Predictions of a model fitted to DFT for materials that may not exist (not first-principles results)

a TmAu(110)/MgO(100) Schottky contact was studied in ML-r²SCAN+rVV10 with HSE06 band edges (remark: this method failed a lab check; 4f levels left out), where its electron barrier equals 2.0 eV.